About these data: all values are estimated by a machine-learned model of the named method and are neither calculated nor measured. Some random noise has been added.

Applied to an Ag–Hf defect pair (Ag_i–Hf_i) in 2H-WSe2 (P63/mmc), surrogate HSE06 gives the binding energy (positive if they attract) (between neutral defects) as 0.73 eV.
Property: relaxed interfacial work of separation; system: the In(101)/β-gallia-structured Al2O3(100) junction incorporating O at a coverage of 3/4 ML (remark: not checked against measurements); surrogate r²SCAN value: 0.3 J m-2.
For substitutional Te on the Si site at an interface site in the Ta3Sn/Si(111) stack (remark: an idealized interface), the segregation energy per atom (most stable interface position minus a position inside the semiconductor) expected from surrogate r²SCAN is -1.8 eV.
Estimated pair binding energy (positive means attraction) for neutral defects for the silicon–cadmium complex (SiZn–CdZn) in ZnO (zinc oxide) (surrogate HSE06): 0.9 eV.
If you need the relaxed work of separation (impurity left on the energetically preferred surface) for W(110) on IrO2(100) with H at an areal density of 7.1 nm^-2 trapped beneath the film (remark: this method has passed no lab check, and failed one on pairs that react), surrogate r2SCAN+rVV10 gives 3.73 J m-2.
For reference, the surrogate HSE06 Eb for neutral defects (energy released on pairing) for a Nb_i-N_i pair in diamond-cubic germanium (No. 227) is 2.6 eV.
Surrogate HSE06 puts the binding energy (positive if they attract) (between neutral defects) for a Sc_Ga-Y_Ga pair in GaP at 0.39 eV.
Going by surrogate HSE06, the binding energy (neutral pair from neutral constituents, energy cost of separating the pair) for the tellurium-zirconium pair (Te_S–Zr_i) in 2H-molybdenum disulfide should be -0.3 eV.
The surrogate HSE06 prediction for the complex binding energy (neutral defects, isolated defects minus complex) of a nearest-neighbor Ti_i–Al_Ga pair in zinc-blende gallium antimonide is 0.6 eV.
With exchange and correlation described by surrogate HSE06, the full dissociation energy (cost of separating the cluster into a vacancy and individual dopants, all neutral) for a dopant-vacancy complex of composition GaS2V in Si is about 7.0 eV.
In this work, the binding energy E_b (positive means attraction) for neutral defects for the (Ga_Si + Va_Si) complex in zircon-type ZrSiO4 at the surrogate HSE06 level is 0.2 eV.
Method: surrogate r²SCAN; property: relaxed work of separation (cost per unit area of detaching the film, with the impurity on the more favourable face); structure: the Cu(111)/HfSiO4(100) stack with 0.14 ML of F between the layers (remark: not checked against measurements); value: about 0.9 J m-2.
For a system consisting of interstitial Ta attached to a vacant site bordered by three Be in substitutional positions in diamond cubic Si, the surrogate HSE06 attachment energy (one extra neutral interstitial joining a neutral cluster, positive if bound) is about 2.6 eV.
The entry for one S atom in an interstitial position at the junction of Lu5Si3 (relaxed from COD 7222809) and Si(001) (remark: an idealized interface) records the surrogate r²SCAN segregation energy (negative when the best interface site is more stable than a site inside the semiconductor) as -2.1 eV.
